Estimates from a network trained on simulations for known or invented materials (not simulated directly):

crystal, space group, system, functional, remark, result
TaSe2/single-layer ZrS3, -, -, ML-r2SCAN+rVV10, -, work of separation without relaxation 0.28 J m⁻²
monolayer ZrSe2 on TaN(100), -, -, ML-r2SCAN+rVV10 with HSE06 band edges, this method failed a lab check, electron injection barrier 0.24 eV
monoclinic Bi3Zn2Mg2, "C2/m, no. 12", (010)-oriented surface, ML-r2SCAN+rVV10, -, E_surf 0.48 J m⁻²
Cu2MgSiS4(010)/BaAu2P4(011) stack, -, -, ML-r2SCAN+rVV10 with HSE06 band edges, -, valence band offset Ev(Cu2MgSiS4) − Ev(BaAu2P4) -0.96 eV
"Ta3AlC2(0001) grown on Cu(110), fit 3", -, -, ML-r2SCAN+rVV10, this method failed a lab check, ideal work of separation (W_sep) 4.13 J m⁻²
melt-quenched amorphous Se0.53S0.27Ge0.2, -, -, ML-r2SCAN+rVV10, a learned potential made the glass, mass density 3.60 g cm⁻³
monoclinic As3N5, "C2/c, no. 15", N_i, ML-r2SCAN with HSE06 band edges, further charges may be stable, charge-state transition level (−/0) referenced to the VBM 1.79 eV
melt-quenched amorphous H0.66Ta0.34 (mass density 2.191 g cm⁻³), -, -, ML-r2SCAN+rVV10, a learned potential made the glass, formation energy E_f -0.18 eV/atom
Cu3Au(111)/Y2Si2O7(110) stack, -, -, ML-r2SCAN+rVV10 with HSE06 band edges, -, electron injection barrier 2.74 eV
Ca2Al6O11, Pnnm, -, ML-r2SCAN, -, K0 139 GPa
a-ZrO2 with an O3V metal gate, -, -, ML-r2SCAN, a learned potential made the glass, ideal work of separation with unrelaxed surfaces 1.99 J m⁻²
a-ZrO2 with a Sr3Tl metal gate, -, -, ML-r2SCAN, a learned potential made the glass, ideal work of separation with unrelaxed surfaces 2.86 J m⁻²
MnBi(10-10) on top of Cu2ZnGeSe4(001), -, -, ML-r2SCAN+rVV10 with HSE06 band edges, this method failed a lab check, electron injection barrier 0.24 eV
P4/nmm Ba2OTe(001) on P63mc ZnO(0001)A, -, -, ML-r2SCAN+rVV10 with HSE06 band edges, -, valence band offset Ev(Ba2OTe) − Ev(ZnO) 1.29 eV
rhombohedral GaLiSiO4, "R-3m, no. 166", -, ML-r2SCAN+U and HSE06, -, ε∞ 2.68
"β-Al1.5Ga0.5O3–β-In0.25Ga1.75O3 heterointerface, (−201) orientation, at the in-plane lattice constant of β-Al0.5Ga1.5O3", -, -, an ML model of a dielectric-dependent hybrid with spin–orbit coupling, this method failed a lab check, conduction band offset Ec(β-In0.25Ga1.75O3) − Ec(β-Al1.5Ga0.5O3) -1.34 eV
trigonal Cd2MnCa4Se6S, "P3m1, no. 156", -, ML-r2SCAN+rVV10, -, predicted energy gap 1.85 eV
melt-quenched amorphous Te0.54Sb0.38Ge0.08, -, -, ML-r2SCAN+rVV10, a learned potential made the glass, mass density 5.80 g cm⁻³
melt-quenched amorphous Al0.66Zr0.16Ca0.14P0.04O1.55, -, -, ML-r2SCAN+rVV10, a learned potential made the glass, elastic modulus 122 GPa
triclinic Cu8Mg3SrO16, "P1, no. 1", -, ML-r2SCAN+U, -, modulus of elasticity in shear 63 GPa
La2NiGeO6, C2/m, -, ML-r2SCAN+U, -, electron band mass 2.55 mₑ
monoclinic Pb3Bi2Mg3S9, "C2, no. 5", "Va_Pb^0, under lead-rich conditions", ML-r2SCAN, -, E_form 2.52 eV
LiMnInBr4, P21/m, -, ML-r2SCAN+U+rVV10, -, predicted energy gap 3.30 eV
monoclinic YSiBO5, "C2/c, no. 15", "Va_Si^0, under silicon-rich conditions", ML-r2SCAN, -, E_form 13.48 eV